Predictions of a model fitted to DFT for materials that may not exist (not first-principles results):

Within ML-DFT-r2SCAN, HfMgAl5Pd15Au9 in Pm is found to have a square root of the mean-square Fermi velocity of 6.42 ×10⁵ m/s.
Within ML-DFT-r2SCAN, Eu2Er3Ag4Ru9 in No. 5 is found to have a square root of the mean-square Fermi velocity of 2.32 ×10⁵ m/s.
SrZnAl2 in No. 63 was studied in ML-DFT-r2SCAN, where its square root of the mean-square Fermi velocity equals 6.73 ×10⁵ m/s.
Within ML-DFT-r2SCAN, La8Al3Ag12Ir in No. 69 is found to have a square root of the mean-square Fermi velocity of 3.08 ×10⁵ m/s.
Within ML-r2SCAN+rVV10, BaAu2BiSb in No. 129 is found to have a square root of the mean-square Fermi velocity of 7.59 ×10⁵ m/s.
ScRuGa2 in No. 11 was studied in ML-DFT-r2SCAN, where its square root of the mean-square Fermi velocity equals 4.57 ×10⁵ m/s.
Within ML-DFT-r2SCAN, NdMgPd4H7 in Im-3m is found to have a square root of the mean-square Fermi velocity of 6.62 ×10⁵ m/s.
Within ML-DFT-r2SCAN, Fe2HfTe in Cmcm is found to have a square root of the mean-square Fermi velocity of 2.85 ×10⁵ m/s.
Within ML-DFT-r2SCAN, Sc5Mg4V2 in No. 55 is found to have a square root of the mean-square Fermi velocity of 1.98 ×10⁵ m/s.
Sr3MgI3 in No. 12 was studied in ML-DFT-r2SCAN, where its square root of the mean-square Fermi velocity equals 3.12 ×10⁵ m/s.
Y4InSe3 in Cmmm was studied in ML-r2SCAN+rVV10, where its square root of the mean-square Fermi velocity equals 5.78 ×10⁵ m/s.
Within ML-DFT-r2SCAN, W13Si3 in P-6m2 is found to have a square root of the mean-square Fermi velocity of 4.62 ×10⁵ m/s.
NiRu2Ga3 in P4/mmm was studied in ML-DFT-r2SCAN, where its square root of the mean-square Fermi velocity equals 5.22 ×10⁵ m/s.
Within ML-DFT-r2SCAN, Ta2CaC3 in P-3m1 is found to have a square root of the mean-square Fermi velocity of 5.78 ×10⁵ m/s.
VMgCu in No. 12 was studied in ML-DFT-r2SCAN, where its square root of the mean-square Fermi velocity equals 4.18 ×10⁵ m/s.
Within ML-DFT-r2SCAN, Mg2FeTe in No. 63 is found to have a square root of the mean-square Fermi velocity of 2.79 ×10⁵ m/s.